Learned estimates of DFT results for possibly hypothetical materials

With ML-r²SCAN+rVV10, we obtain for KAcSiSe4 [P21/m] a formation energy of -1.51 eV/atom.
With ML-DFT (r2SCAN), we obtain for hexagonal Ga6Ti6Hf5 [P6_3/mcm] (remark: without LO-TO splitting) a highest zone-center phonon frequency of 299 cm-1.
Calculations on interstitial Br in Zr(OH)Br [Pnma] with ML-hybrid DFT (HSE06) (remark: further charges may be stable) yield a transition level above valence band (+1/0) of 1.80 eV.
With ML-r²SCAN+rVV10 with HSE06 band edges, we obtain for tetragonal W5Si3(110) on an orthorhombic Ca2Sn(001) substrate (remark: this method failed a lab check) an electron barrier of 0.45 eV.